Estimated by a model fitted to DFT

Formula, Space group, System, Method, Remark, Result
4H-silicon carbide, P63mc, Cu interstitial neighboring the C self-interstitial, estimated HSE06, -, "binding energy E_b (C_i′ + Cu_i• ⇌ (C_i–Cu_i)×, energy released on pairing) 1.9 eV"
beta-silicon nitride, -, Se-for-N substitution neighboring a Mg-for-Si substitution, ML-estimated HSE06, shallow levels aren't counted, transition level (−/3−) above E_v 5.74 eV
MgO (magnesium oxide), Fm-3m, "Sn diffusing interstitially, rock-salt, q = 0", surrogate HSE06, -, migration barrier 0.52 eV
baddeleyite-type hafnium oxide, -, Li-for-Hf substitution neighboring an In-for-Hf substitution, ML-HSE06, -, "binding energy E_b (In_Hf′ + Li_Hf′′′ ⇌ (In_Hf–Li_Hf)′′′′, energy released on pairing) -0.49 eV"
diamond cubic silicon, Fd-3m, Pd–vacancy pair, estimated HSE06, shallow levels aren't counted, double acceptor level (−/2−) above E_v 0.82 eV
wurtzite gallium nitride, P63mc, Lu-for-Ga substitution neighboring a Be-for-Ga substitution, ML-estimated HSE06, shallow levels aren't counted, acceptor level (0/−) above E_v 0.54 eV
rutile GeO2, P42/mnm, Be on Ge's site next to Ti on Ge's site, estimated HSE06, shallow levels aren't counted, donor level (+/0) above E_v 0.24 eV
HfSiO4 (hafnium silicate), I41/amd, "Au diffusing interstitially, zircon-type, q = +2", ML-predicted HSE06, -, migration barrier 0.66 eV
quartz (silica), P3221, O self-interstitial neighboring a C-for-O substitution, estimated HSE06, -, "binding energy E_b (Fermi level in the middle of the gap, energy released on pairing) 4.55 eV"
diamond-cubic germanium, -, Li interstitial neighboring As at a substitutional site, ML-predicted HSE06, -, "binding energy E_b (As_Ge• + Li_i• + 2 e⁻ ⇌ (As_Ge–Li_i)×, energy released on pairing) 0.05 eV"
beta-gallium oxide, -, P-for-Ga substitution neighboring a Be-for-Ga substitution, ML-estimated HSE06, -, "binding energy E_b (Be_Ga× + P_Ga•• ⇌ (Be_Ga–P_Ga)••, energy released on pairing) 0.26 eV"
alpha-Al2O3, R-3c, Cl on O's site next to K on Al's site, ML-HSE06, -, "binding energy E_b (Cl_O• + K_Al′ ⇌ (Cl_O–K_Al)×, energy released on pairing) 1.5 eV"